Estimates, from a fitted model

# ML-estimated band gap [eV]; ML-estimated Debye temperature [K]
Rb2EuC2 | 1.65, 157
Cr$_2$GeO$_4$ | 2.33, 496
ErInO$_3$ | 3.72, 406
copper cerium ruthenium sulfide Cu3CeRu2S9 | 0.54, 311
Sb$_2$Te$_{2.56}$S$_{0.44}$ | 0.38, 173
Sr$_{0.92}$Ba$_{0.08}$BiO$_5$N | 3.14, 254
Bi0.29Sb1.71Se2.73S0.27 | 1.04, 177
YNd(SbO$_4$)$_2$ | 4.02, 428